At the ML-r2SCAN and r2SCAN+rVV10 level, K2MnAs (Cmcm) shows an ε∞ of 6.37.

According to ML-hybrid DFT (HSE06), Ta3TeI7 (P3m1) has an ε∞ of 7.58.